Estimates, from a fitted model

For each compound: ML-estimated elastic constant C44 [GPa]; ML-estimated atomic volume [Å³]; ML-estimated formation enthalpy [eV/atom]; ML-estimated thermal conductivity [W/(m K)]; ML-estimated Young modulus [GPa]
Nb₀.₈₄Mo₀.₁₆: 28.4, 17.59, -0.05, 47.5, 112
FeGa₂: 56, 13.72, -0.16, 3.23, 160
Cd0.01Zn0.99S: 37.1, 19.88, -1.1, 13.7, 87
NaTbSe₂: 24.7, 25.8, -1.9, 2.53, 63
Cs₃V₂Cl₉: 7.3, 29.1, -1.9, 0.78, 19.0
Ca₀.₁₂Mn₂.₄₃Al₁.₉₈Fe₀.₄₇Si₂.₈₂Ge₀.₁₈O₁₂: 96, 9.85, -2.9, 3.98, 234
RhSi₂: 68, 14.69, -0.50, 42.1, 135
Nb₀.₂₂₉₅Ti₀.₅₃₅₅B₂: 226, 8.56, -0.9, 60, 551